Values estimated by a neural network for real and hypothetical materials (not simulated directly).

We ran ML-r2SCAN on LaAu3In3 in Pmmn, #59 and found that its average sound velocity is 1.67 km s⁻¹.

When Co2GdNi2 in C2/m, #12 is calculated with ML-r2SCAN, the average sound velocity is 2.48 km s⁻¹.

When Ba2Pt5Si4 in Cmce, #64 is calculated with ML-r2SCAN, the average sound velocity is 2.18 km s⁻¹.

We ran ML-r2SCAN on ordered Sr4BeGe0.5Si2.5B2O14 in P2, #3 and found that its average sound velocity is 4.34 km s⁻¹.

When Sn5TeO4 in I4, #79 is calculated with ML-r²SCAN+rVV10, the average sound velocity is 1.80 km s⁻¹.

When NbVZnGa5 in Pmm2 is calculated with ML-r2SCAN, the average sound velocity is 3.76 km s⁻¹.

When HfVGa in Pnma is calculated with ML-r2SCAN, the average sound velocity is 3.11 km s⁻¹.

When Ti6Nb3V2Co4Si8 in P1, #1 is calculated with ML-r2SCAN, the average sound velocity is 4.94 km s⁻¹.

We ran ML-r2SCAN on ordered Zr0.2Ti0.8Ru in P4/mmm, #123 and found that its average sound velocity is 3.93 km s⁻¹.

When Zr4Br5 in C2/m is calculated with ML-r²SCAN+rVV10, the average sound velocity is 2.21 km s⁻¹.

When RuZn8 in I4/mmm, #139 is calculated with ML-r2SCAN, the average sound velocity is 2.60 km s⁻¹.

When Ba4La2Cu7O15 in Cmmm, #65 is calculated with ML-r2SCAN, the average sound velocity is 3.22 km s⁻¹.

When DyPtGe in P63mc is calculated with ML-r2SCAN, the average sound velocity is 2.24 km s⁻¹.

When BiGeFeGa in F-43m, #216 is calculated with ML-r2SCAN, the average sound velocity is 1.81 km s⁻¹.

We ran ML-r2SCAN on La2Co3In3 in Pmmm, #47 and found that its average sound velocity is 2.33 km s⁻¹.

When SrNiZnSi2 in I-4m2, #119 is calculated with ML-r2SCAN, the average sound velocity is 3.74 km s⁻¹.

We ran ML-r2SCAN on Zr4Ti2Ni9Pd9 in P4/mmm, #123 and found that its average sound velocity is 3.30 km s⁻¹.

We ran ML-r²SCAN+rVV10 on As16Se3 in Fd-3m, #227 and found that its average sound velocity is 2.33 km s⁻¹.

We ran ML-r2SCAN on F2RuIr3Ge4 in P-4m2, #115 and found that its average sound velocity is 2.31 km s⁻¹.

We ran ML-r2SCAN on SrGa3Al4 in P4/mmm and found that its average sound velocity is 3.54 km s⁻¹.

When MnGa2O3 in C2/m, #12 is calculated with ML-r²SCAN+rVV10, the average sound velocity is 3.62 km s⁻¹.

When La2BiInO6 in P2_1/c, #14 is calculated with ML-r²SCAN+U, the average sound velocity is 2.92 km s⁻¹.

We ran ML-r2SCAN on BaMnGa2W in P4/mmm and found that its average sound velocity is 2.65 km s⁻¹.

When Y6S5 in C2/m, #12 is calculated with ML-r²SCAN+rVV10, the average sound velocity is 3.52 km s⁻¹.